According to ML-DFT-r2SCAN, BaCdBe2F8 (I-4, no. 82) has a cohesive energy Ec of 4.9 eV/atom.